Estimates, from a fitted model

Columns: ML-estimated thermal conductivity λ [W/(m K)]; ML-estimated atomic volume Ω [Å^3]; ML-estimated formation energy [eV atom⁻¹]
ZnSnPAs0.4Sb0.6: 2.34, 25.1, -0.22
LaMg3Te4: 2.05, 29.7, -1.25
FeBi2S4: 1.09, 23.1, -0.42
LiTlS2: 2.31, 23.2, -0.72
Mg2InAgSe4: 1.38, 26.7, -0.94
Ba3Bi2Te2S4: 0.66, 32.1, -1.40
SGdSeO: 3.42, 19.92, -2.07
CoIn2Se4: 2.17, 25.9, -0.56
BiFeTe3: 1.29, 28.8, -0.17
NdErS3: 1.42, 22.8, -2.35
LiLaTeO: 2.83, 21.3, -2.48
CoBiS: 3.30, 18.26, -0.31
Tb2Be3Sb4: 6.1, 22.0, -0.54
F-43m Zn0.93Be0.07Te: 6.1, 27.6, -0.59
Pb0.7Sn0.3Te: 1.78, 32.7, -0.35
ZnGeP1.79As0.21: 15.1, 20.2, -0.27